Surrogate-model predictions for materials that may not exist.

a-Y-Ni-Zr (28 at.% Ni and 18 at.% Zr, balance Y) by ML-DFT (r2SCAN) (remark: a learned potential made the glass) => formation energy -0.10 eV per atom
amorphous Si57Sc28Ir15 oxide by ML-r²SCAN+rVV10 (remark: a learned potential made the glass) => formation energy -2.99 eV per atom
melt-quenched amorphous (Al0.76La0.19Sc0.05)2O3 by ML-r²SCAN+rVV10 (remark: a learned potential made the glass) => formation energy -3.38 eV per atom
amorphous Mg84Ga16 oxide by ML-r²SCAN+rVV10 (remark: a learned potential made the glass) => formation energy -2.67 eV per atom
melt-quenched amorphous Sc-Ta-O (cation ratio Sc:Ta = 58:42) by ML-r²SCAN+rVV10 (remark: a learned potential made the glass) => formation energy -3.45 eV per atom
amorphous Pb65Cu30Al5 oxide by ML-r²SCAN+rVV10 (remark: a learned potential made the glass) => formation energy -1.28 eV per atom
amorphous Y47Si39La14 oxynitride with 38% N by ML-r²SCAN+rVV10 (remark: a learned potential made the glass) => formation energy -2.77 eV per atom
melt-quenched amorphous Sn-Ge-Te (33 at.% Ge and 21 at.% Te, balance Sn) by ML-r²SCAN+rVV10 (remark: a learned potential made the glass) => formation energy 0.10 eV per atom
a-Mn-Zr-Ca (17 at.% Zr and 10 at.% Ca, balance Mn) by ML-DFT (r2SCAN) (remark: a learned potential made the glass) => formation energy 0.22 eV per atom
melt-quenched amorphous Nb-Se (31 at.% Se, balance Nb) by ML-r²SCAN+rVV10 (remark: a learned potential made the glass) => formation energy -0.42 eV per atom
melt-quenched amorphous Si-Hf-Fe (25 at.% Hf and 5 at.% Fe, balance Si, 2.334 g/cm3) by ML-r²SCAN+rVV10 (remark: a learned potential made the glass) => formation energy -0.09 eV per atom
melt-quenched amorphous Ge-B-Ta (18 at.% B and 11 at.% Ta, balance Ge) by ML-DFT (r2SCAN) (remark: a learned potential made the glass) => formation energy 0.21 eV per atom
melt-quenched amorphous C-Si-N-O (16 at.% Si, 12 at.% N and 7 at.% O, balance C, 2.624 g/cm3) by ML-r²SCAN+rVV10 (remark: a learned potential made the glass) => formation energy -0.05 eV per atom
melt-quenched amorphous Te-Sn-S (32 at.% Sn and 24 at.% S, balance Te) by ML-r²SCAN+rVV10 (remark: a learned potential made the glass) => formation energy -0.13 eV per atom
amorphous Hf45Ag44Ca11 oxide by ML-r²SCAN+rVV10 (remark: a learned potential made the glass) => formation energy -2.64 eV per atom
melt-quenched amorphous Se-Te-Sb (10 at.% Te and 6 at.% Sb, balance Se) by ML-r²SCAN+rVV10 (remark: a learned potential made the glass) => formation energy 0.06 eV per atom
melt-quenched amorphous Al-Ti-Pb-O (cation ratio Al:Ti:Pb = 62:23:15) by ML-r²SCAN+rVV10 (remark: a learned potential made the glass) => formation energy -3.03 eV per atom
amorphous La75Si16Ta9 oxide by ML-r²SCAN+rVV10 (remark: a learned potential made the glass) => formation energy -3.59 eV per atom
amorphous Hf45La19Ti19Zr17 oxide by ML-r²SCAN+rVV10 (remark: a learned potential made the glass) => formation energy -3.68 eV per atom
melt-quenched amorphous Al24.9Si17.3O29.5N28.3 by ML-r²SCAN+rVV10 (remark: a learned potential made the glass) => formation energy -2.13 eV per atom
amorphous Si63B26Na8Al3 oxide by ML-r²SCAN+rVV10 (remark: a learned potential made the glass) => formation energy -2.84 eV per atom
melt-quenched amorphous Na-Al-K-Mg-O (cation ratio Na:Al:K:Mg = 57:27:9:7) by ML-r²SCAN+rVV10 (remark: a learned potential made the glass) => formation energy -2.42 eV per atom
a-W-Fe-Hf (39 at.% Fe and 10 at.% Hf, balance W) by ML-DFT (r2SCAN) (remark: a learned potential made the glass) => formation energy 0.32 eV per atom
a-Zr-La-Co-Ti (22 at.% La, 17 at.% Co and 17 at.% Ti, balance Zr) by ML-DFT (r2SCAN) (remark: a learned potential made the glass) => formation energy 0.07 eV per atom
melt-quenched amorphous Zn-Si-O (cation ratio Zn:Si = 93:7) by ML-r²SCAN+rVV10 (remark: a learned potential made the glass) => formation energy -1.68 eV per atom
melt-quenched amorphous La-Sr-Hf-O (cation ratio La:Sr:Hf = 50:32:18) by ML-r²SCAN+rVV10 (remark: a learned potential made the glass) => formation energy -3.53 eV per atom
melt-quenched amorphous Ga-Al-P-O (cation ratio Ga:Al:P = 60:29:11) by ML-r²SCAN+rVV10 (remark: a learned potential made the glass) => formation energy -2.40 eV per atom
melt-quenched amorphous Ge-Se-Ga-As (24 at.% Se, 21 at.% Ga and 6 at.% As, balance Ge) by ML-r²SCAN+rVV10 (remark: a learned potential made the glass) => formation energy -0.11 eV per atom
amorphous As65Ga6In4Se25 by ML-r²SCAN+rVV10 (remark: a learned potential made the glass) => formation energy -0.05 eV per atom
melt-quenched amorphous Zr19.4Hf10.2Al3.5Si2.1O56.3N8.4 by ML-r²SCAN+rVV10 (remark: a learned potential made the glass) => formation energy -3.31 eV per atom
amorphous As26Ge9Se28Sr37 by ML-r²SCAN+rVV10 (remark: a learned potential made the glass) => formation energy -1.13 eV per atom
a-Cu-Zr-Ni-Al (30 at.% Zr, 18 at.% Ni and 7 at.% Al, balance Cu) by ML-DFT (r2SCAN) (remark: a learned potential made the glass) => formation energy -0.18 eV per atom